Neural-network predictions for real and hypothetical materials.

YPt6Cu6 (Immm, No. 71) was studied in ML-DFT-r2SCAN, where its plasma frequency ωp equals 4.17 eV.